Estimates, from a fitted model

Columns: ML-estimated direct energy gap [eV]; ML-estimated atomic volume [Å³ per atom]; ML-estimated thermal conductivity κ [W m⁻¹ K⁻¹]; ML-estimated bulk modulus B [GPa]
Gd1.7Mo3O12Y0.3 4.4 15.25 2.1 66
RbCaBr3 6.4 35.0 0.8 18
Na2Eu3Sn2S8 2.0 25.3 1.3 36